Surrogate-model predictions for real and hypothetical materials (not simulated directly).

At the ML-r2SCAN level, Fe-B-Co-Ta glass (38 at.% B, 11 at.% Co and 8 at.% Ta, balance Fe) (remark: a learned potential made the glass) shows a volumetric mass density of 8.5 g/cm³.
At the ML-r2SCAN with HSE06 band edges level, a native Sn interstitial in O4SiSn (Pbcn) (remark: further charges may be stable) shows an E(+1/0) - E_VBM of 4.0 eV.
At the ML-r2SCAN level, YHfTaO6 (P312) (remark: without LO-TO splitting) shows a highest Γ-point phonon frequency of 752 cm-1.
According to ML-r2SCAN with HSE06 band edges, substitutional As on the Si site in lithium monosilicide (C2/c) (Δμ at the growth limit of lowest defect ΔHf) (remark: further charges may be stable) has an E_form (EF at midgap) of 1.2 eV.
According to ML-r2SCAN+rVV10, IZO glass (Zn:In = 77:23) (remark: a learned potential made the glass) has a Young's modulus of elasticity of 95 GPa.
According to ML-r2SCAN, the (110) surface of Ti4C3S (Cmmm) has a vacuum work function of 5.0 eV.
According to ML-r2SCAN, the (10-11) surface of TiIr3Pt2 (P6/mmm) has a vacuum work function of 5.0 eV.
At the ML-r2SCAN level, a film of WNi4 on InAlAs2(110) shows an interface energy per unit area of 0.9 J m-2.
At the ML-HSE06 level, I2O7Ti (Cmc21) shows a predicted band-gap energy of 3.8 eV.
According to ML-r2SCAN, Cu3AgH4Pt8 (Pbcm) has an enthalpy of formation of 0.0 eV per atom.
According to ML-r2SCAN with HSE06 band edges, a film of Hf3Ge2 on silicon(110) (remark: this method failed a lab check) has an electron injection barrier of 0.4 eV.
At the ML-r2SCAN level, As2CdGe2Sn2(001) surface (Cm) shows a r²SCAN adsorption energy of H of 0.0 eV.
At the ML-r2SCAN+rVV10 level, the PtTe/single-layer molybdenum diselenide contact shows an unrelaxed interfacial cleavage energy of 0.3 J m-2.
At the ML-r2SCAN level, GdIn31O48 (P1) shows an incompressibility of 168 GPa.
According to ML-HSE06, substitutional F on the O site in magnesium tungstate (P2/c) (remark: further charges may be stable) has an E(+1/0) - E_VBM of 3.9 eV.
At the ML-r2SCAN+D3 level, As-Te-S-Ga glass (32 at.% Te, 10 at.% S and 5 at.% Ga, balance As) (remark: a learned potential made the glass) shows a predicted bandgap without tail states of 1.2 eV.
According to ML-r2SCAN, MgIrAgZn (F-43m) has a plasma energy ħω_p of 6.5 eV.
According to ML-r2SCAN+rVV10, the (001) surface of Gd4IrTe3 (P21/m) has a vacuum work function of 3.8 eV.
At the ML-r2SCAN level, CsGeOSe2Tl(100) surface (C2/m) shows an ionisation energy of 4.8 eV.
At the ML-r2SCAN+rVV10 level, Cs3Y2Br9 (R-3c) shows an enthalpy of formation of -2.2 eV per atom.
At the ML-r2SCAN+rVV10 level, the titanium(10-11)/single-layer hafnium disulfide contact shows an unrelaxed interfacial cleavage energy of 3.3 J m-2.
At the ML-r2SCAN+U+rVV10 level, Br6Li2Po (I-42m) shows a shear elastic modulus of 9 GPa.
According to ML-r2SCAN+rVV10, the Sr3As4(110)/potassium azide (100) interface (remark: this method failed a lab check) has a work of separation per unit area of 0.5 J m-2.
At the ML-HSE06 level, Br5Cl5Ge2N2Sn2(01-1) surface (P-1) (from the bulk band edges) shows an ionisation energy of 8.0 eV.